The following values are all machine-learning estimates of the named functional's results, rather than calculations or measurements. Some random noise has been added.

We report the ML-r2SCAN dopant segregation energy (best interface site relative to the semiconductor interior, negative if the interface is preferred) for a single Na interstitial sitting between the Sr5Ge3 film and the Si(110) surface (remark: an idealized interface) as -1.5 eV.
In ML-r2SCAN, the segregation energy (best interface site versus semiconductor bulk, negative values favour pile-up) associated with the Mo interstitial placed at the Mn5Ge3-on-SiGe(110) interface (remark: an idealized interface) is -2.2 eV.
ML-r2SCAN puts the segregation energy per dopant atom for an interstitial H atom at the boundary between Si(001) and a film of Zn (remark: an idealized interface) at -1.1 eV.
For reference, the ML-r2SCAN dopant segregation energy (positive if the dopant prefers the semiconductor interior to every interface site) for an interstitial B atom at the interface of Si(001) with an overlayer of V3Ir (relaxed from COD 1523683) (remark: an idealized interface) is -4.0 eV.
In ML-r2SCAN, the interfacial dopant segregation energy associated with substitutional Be at the SiGe(001) face beneath a layer of amorphous Y2O3 (remark: an idealized interface; a learned potential made the glass) is -1.3 eV.
Here the segregation energy per dopant atom for Pt at an interstitial site at the interface between NbN and Si(001) (remark: an idealized interface) is given by ML-r2SCAN as about -1.0 eV.
Within the ML-r2SCAN approximation, the segregation energy for the N interstitial at the interface of NbGe2 (CrSi2 type) on Si(110) (remark: an idealized interface) takes the value -1.20 eV.
Within ML-r2SCAN, the segregation energy for the N_i defect at the interface that Si(110) forms with Ni3Ge (remark: an idealized interface) comes to -1.8 eV.
ML-r2SCAN puts the best-site segregation energy (interface minus semiconductor interior) for F at an interstitial site at the interface of Si(110) with an overlayer of PdSi (remark: an idealized interface) at -1.3 eV.
In the case of a substitutional Zn atom at the junction of amorphous Ti0.8B0.2O1.63N0.18 and SiGe(001) (remark: an idealized interface; a learned potential made the glass), the interface segregation energy from ML-r2SCAN is 0.0 eV.
Result for an interstitial Cr atom at the plane of contact between Hf and Si(110) (remark: an idealized interface), ML-r2SCAN level, dopant segregation energy (positive if the dopant prefers the semiconductor interior to every interface site): -2.39 eV.
Next is one Ru atom in an interstitial position placed at the Pt3Si (cementite type)-on-Ge(111) interface (remark: an idealized interface), where ML-r2SCAN puts the interface segregation energy (referenced to the dopant inside the semiconductor, negative if the best interface site attracts it) at -2.8 eV.
Entry for substitutional Mg at the buried interface of TiRh3-covered Si(001) (remark: an idealized interface): ML-r2SCAN segregation energy (dopant energy at the best interface site minus that inside the semiconductor) = -3.61 eV.
In ML-r2SCAN, the segregation energy per dopant atom associated with a single P atom replacing Si placed at the Zn-on-Si(111) interface (remark: an idealized interface) is about -1.28 eV.
Entry for an interface between TiGe2 and Si(111) containing a single C interstitial (remark: an idealized interface): ML-r2SCAN segregation energy (negative when the best interface site is more stable than a site inside the semiconductor) = about -2.1 eV.
The ML-r2SCAN functional places the solute segregation energy (energy with the dopant at its preferred interface site less that with it in the semiconductor) for a single Pt interstitial sitting between the NiGa (CsCl type) film and the Ge(001) surface (remark: an idealized interface) at -2.0 eV.
Entry for the Se-on-Si substitution at the junction of LaIr2 and Si(110) (remark: an idealized interface): ML-r2SCAN minimum segregation energy (interface minus semiconductor interior, at the most favourable site) = about -2.3 eV.
